Neural-network predictions for real and hypothetical materials (not calculations):

With ML-r2SCAN meta-GGA, we obtain for the (102) surface of CaMgSi (space group P21) (from the bulk band edges) an EA of 2.81 eV.
Calculations on the (0001) surface of InSiTe3 (space group P-31m) (from the bulk band edges) with ML-HSE06 hybrid DFT yield an EA of 4.63 eV.
Calculations on the (1 0 -1) surface of BaLaO2I (space group P21/m) (from the bulk band edges) with ML-HSE06 hybrid DFT yield an EA of 1.00 eV.
With ML-HSE06 hybrid DFT, we obtain for the (0 0 1) surface of Ir3TiO8 (space group I-42m) (from the bulk band edges) an EA of 5.48 eV.
With ML-HSE06 hybrid DFT, we obtain for the (1 1 1) surface of Sr3ZnO4 (space group P4/mmm) (from the bulk band edges) an EA of 0.97 eV.
Calculations on the (10-11) surface of Ca4RuO6 (space group R-3c) (from the bulk band edges) with ML-r2SCAN meta-GGA yield an EA of 2.24 eV.
With ML-r2SCAN meta-GGA, we obtain for the (1 1 0) surface of Ga2CoN3 (space group Cmc21) (from the bulk band edges) an EA of 4.56 eV.
With ML-r2SCAN+rVV10, we obtain for the (1 0 1) surface of MgSnAsN (space group Cc) (from the bulk band edges) an EA of 3.99 eV.
Calculations on the (1 0 1) surface of RbAgO (space group I4/mmm) (from the bulk band edges) with ML-r2SCAN+rVV10 yield an EA of 1.02 eV.
Calculations on the (001) surface of Cu2MgTiTe4 (space group I-42m) (from the bulk band edges) with ML-r2SCAN meta-GGA yield an EA of 4.40 eV.
Calculations on the (0 1 0) surface of SrB2O4 (space group Cc) (from the bulk band edges) with ML-HSE06 hybrid DFT yield an EA of 0.56 eV.
With ML-r2SCAN+U, we obtain for the (10-1) surface of Y2FeCrO6 (space group P21/c) (from the bulk band edges) an EA of 3.39 eV.
Calculations on the (0 1 0) surface of SrYInS4 (space group P21/m) (from the bulk band edges) with ML-HSE06 hybrid DFT yield an EA of 3.97 eV.
Calculations on the (0 1 0) surface of MgCd2Te3 (space group Cc) (from the bulk band edges) with ML-HSE06 hybrid DFT yield an EA of 3.83 eV.
With ML-HSE06 hybrid DFT, we obtain for the (1 0 0) surface of Sr2Nb2O7 (space group P-1) (from the bulk band edges) an EA of 1.91 eV.
With ML-HSE06 hybrid DFT, we obtain for the (11-20) surface of As3MoO6 (space group R-3) (from the bulk band edges) an EA of 2.31 eV.
Calculations on the (0 1 0) surface of Ba2Ca2As2O (space group P-1) (from the bulk band edges) with ML-r2SCAN meta-GGA yield an EA of 1.54 eV.
With ML-HSE06 hybrid DFT, we obtain for the (0 1 0) surface of KVSe3 (space group Pbcm) (from the bulk band edges) an EA of 4.07 eV.
With ML-HSE06 hybrid DFT, we obtain for the (100) surface of KAgO (space group P4/nmm) (from the bulk band edges) an EA of 1.37 eV.
Calculations on the (0 2 1) surface of PtSnS (space group Pca21) (from the bulk band edges) with ML-r2SCAN meta-GGA yield an EA of 4.66 eV.
With ML-r2SCAN+U, we obtain for the (010) surface of AgCdF5 (space group C2/c) (from the bulk band edges) an EA of 7.85 eV.
Calculations on the (110) surface of Tl2CoCl4 (space group I-4) (from the bulk band edges) with ML-r2SCAN+U+rVV10 yield an EA of 3.95 eV.
With ML-r2SCAN meta-GGA, we obtain for the (1 1 1) surface of SrTiO3 (space group Pm-3m) (from the bulk band edges) an EA of 3.09 eV.
Calculations on the (0 0 1) surface of GaSe2 (space group P21/c) (from the bulk band edges) with ML-r2SCAN+rVV10 yield an EA of 4.33 eV.